a-Zr0.73Nb0.27O2.135
functional: ML-r²SCAN+rVV10
remark: a learned potential made the glass
Young's modulus: 124 GPa

a-Al6B75H19 (density 1.968 g/cm³)
functional: ML-r²SCAN+rVV10
remark: a learned potential made the glass
Young's modulus: 194 GPa

amorphous Ca61Ni39 oxynitride with 17% N
functional: ML-r²SCAN+rVV10
remark: a learned potential made the glass
Young's modulus: 73 GPa

Ca74Mg5Zr21 metallic glass
functional: ML-DFT (r2SCAN)
remark: a learned potential made the glass; the modulus is about 15% above a fully relaxed glass's
Young's modulus: 20 GPa

a-Si0.64Al0.27P0.09O1.91
functional: ML-r²SCAN+rVV10
remark: a learned potential made the glass
Young's modulus: 72 GPa

a-Ni58P42
functional: ML-DFT (r2SCAN)
remark: a learned potential made the glass; the modulus is about 15% above a fully relaxed glass's
Young's modulus: 120 GPa

a-Al0.59Hf0.27Si0.14O1.705
functional: ML-r²SCAN+rVV10
remark: a learned potential made the glass
Young's modulus: 139 GPa

a-B0.33P0.31Si0.24Al0.12O1.93
functional: ML-r²SCAN+rVV10
remark: a learned potential made the glass
Young's modulus: 50 GPa

amorphous Y54Te46 oxide
functional: ML-r²SCAN+rVV10
remark: a learned potential made the glass
Young's modulus: 67 GPa

amorphous Se83Ti10Hf7 oxide
functional: ML-r²SCAN+rVV10
remark: a learned potential made the glass
Young's modulus: 44 GPa

a-In0.72Sn0.18Ga0.1O1.59
functional: ML-r²SCAN+rVV10
remark: a learned potential made the glass
Young's modulus: 113 GPa

a-As31Ge27Te42
functional: ML-r²SCAN+rVV10
remark: a learned potential made the glass
Young's modulus: 25 GPa

a-SiBNbOxNy (Si:B:Nb = 78:13:9, O:N = 66:34)
functional: ML-r²SCAN+rVV10
remark: a learned potential made the glass
Young's modulus: 109 GPa

a-Ga23Ge25Se19Te33
functional: ML-r²SCAN+rVV10
remark: a learned potential made the glass
Young's modulus: 33 GPa

a-K10Sb12Se78
functional: ML-r²SCAN+rVV10
remark: a learned potential made the glass
Young's modulus: 15 GPa

a-Sn0.49Si0.38Ga0.13O1.935
functional: ML-r²SCAN+rVV10
remark: a learned potential made the glass
Young's modulus: 89 GPa

a-Te0.85Bi0.15O1.925
functional: ML-r²SCAN+rVV10
remark: a learned potential made the glass
Young's modulus: 43 GPa

a-Si–C–N–H (48 at.% Si, 15 at.% C, 18 at.% N and 19 at.% H, density 1.844 g/cm³)
functional: ML-r²SCAN+rVV10
remark: a learned potential made the glass
Young's modulus: 75 GPa

amorphous Fe78B12Hf10
functional: ML-DFT (r2SCAN)
remark: a learned potential made the glass; the modulus is about 15% above a fully relaxed glass's
Young's modulus: 146 GPa

a-B–N–H (14 at.% B, 81 at.% N and 5 at.% H, density 2.680 g/cm³)
functional: ML-r²SCAN+rVV10
remark: a learned potential made the glass
Young's modulus: 328 GPa

a-As31Ga20Te49
functional: ML-r²SCAN+rVV10
remark: a learned potential made the glass
Young's modulus: 25 GPa

a-Te0.64Nb0.31Al0.05O2.13
functional: ML-r²SCAN+rVV10
remark: a learned potential made the glass
Young's modulus: 54 GPa

a-Al0.85Zr0.07Ti0.05Si0.03O1.575
functional: ML-r²SCAN+rVV10
remark: a learned potential made the glass
Young's modulus: 155 GPa

amorphous Sn48In40Ga12 oxide
functional: ML-r²SCAN+rVV10
remark: a learned potential made the glass
Young's modulus: 120 GPa